Crystal & Method & d_min (film–substrate) [angstrom] \\
\hline
hexagonal Pt2Ge (10-11)/cubic Ca3BiN (110) interface, lattice match 2 & ML-r2SCAN+rVV10 & 2.03 \\
cubic SrTiO3 (100)/tetragonal PdS (001) interface & ML-r2SCAN+rVV10 & 2.04 \\
I4/mmm Ba3In2O6(001) on Fd-3m SrPd2(100) & ML-r2SCAN+rVV10 & 2.23 \\
Pnma SrSnO3(010) on Imma Zn2SnO4(010) [spinel (110)] & ML-r2SCAN+rVV10 & 2.01 \\
tetragonal KrF2 (101)/tetragonal AgTaF6 (110) interface & ML-r2SCAN+rVV10 & 2.10 \\
rhombohedral CuAlO2 (01-12)/hexagonal SrAgP (10-10) interface & ML-r2SCAN+rVV10 & 2.25 \\
orthorhombic BiTi8O7 (010)/monoclinic Y2MoO6 (010) interface & ML-r2SCAN+rVV10 & 1.90 \\
orthorhombic CuSe2 (010)/ζ-Fe2N-type W2C (010) interface & ML-r2SCAN+rVV10 & 2.19 \\
tetragonal Ta2B (101)/tetragonal FeGa3 (101) interface & ML-r2SCAN+rVV10 & 2.13 \\
cubic Si (110)/tetragonal Cu2CdSnS4 (001) interface & ML-r2SCAN+rVV10 & 2.21 \\
monoclinic NbAs2 (20-1)/t-HfO2 (101) interface & ML-r2SCAN+rVV10 & 1.99 \\
orthorhombic BiTi8O7 (010)/rhombohedral Bi2Te3 (0001) interface & ML-r2SCAN+rVV10 & 2.99 \\
B2 SmRh (111)/cubic NaCl (110) interface & ML-r2SCAN+rVV10 & 2.64 \\
I4/mcm Nb5Si3(100) on Fd-3m HfMo2(100) & ML-r2SCAN+rVV10 & 2.46 \\
orthorhombic RuP2 (010)/cubic C (100) interface & ML-r2SCAN+rVV10 & 1.82 \\
CsCl-type ErMg (100)/tetragonal ThOTe (001) interface & ML-r2SCAN+rVV10 & 2.97 \\
cubic YSb (100)/orthorhombic ScAlN2 (010) [wurtzite (10-10)] interface & ML-r2SCAN+rVV10 & 2.30 \\
body-centered cubic Mo (110)/tetragonal Ni3P (101) interface, lattice match 2 & ML-r2SCAN+rVV10 & 2.34 \\
hexagonal Si3N4 (10-10)/rhombohedral Al2O3 (01-12) interface & ML-r2SCAN+rVV10 & 1.67 \\
D019 Ti3Al (10-10)/tetragonal MnGa (101) interface & ML-r2SCAN+rVV10 & 2.52 \\
I4/m Zr5Te4(110) on Fm-3m BaF2(111) & ML-r2SCAN+rVV10 & 2.12 \\
cubic Fe (111)/monoclinic Bi2Se3O10 (100) interface & ML-r2SCAN+rVV10 & 1.82 \\
rhombohedral PdCoO2 (01-12)/orthorhombic Al2TiO5 (010) interface & ML-r2SCAN+rVV10 & 1.87 \\
cubic YH2 (111)/tetragonal GeO2 (100) interface & ML-r2SCAN+rVV10 & 2.05 \\
tetragonal SrS2 (112)/trigonal SiTe2 (0001) interface & ML-r2SCAN+rVV10 & 3.16 \\
ferroelectric orthorhombic HfO2 (100)/B1 HoN (100) interface & ML-r2SCAN+rVV10 & 2.17 \\
cubic RbCl (110)/fcc Cu (111) interface, lattice match 2 & ML-r2SCAN+rVV10 & 2.48 \\
cubic BaTe (100)/rhombohedral CdCl2 (0001) interface & ML-r2SCAN+rVV10 & 3.51 \\
monoclinic TaSb2 (20-1)/tetragonal PrSF (001) interface & ML-r2SCAN+rVV10 & 2.87 \\
low-temperature CrI3 (0001)/trigonal Sm2O2S (0001) interface & ML-r2SCAN+rVV10 & 3.49 \\
TaN (11-20) (P-6m2)/hexagonal MoSe2 (0001) interface & ML-r2SCAN+rVV10 & 2.66 \\
P42/nmc HfO2(101) on Fm-3m BaO(100), fit 2 & ML-r2SCAN+rVV10 & 2.06 \\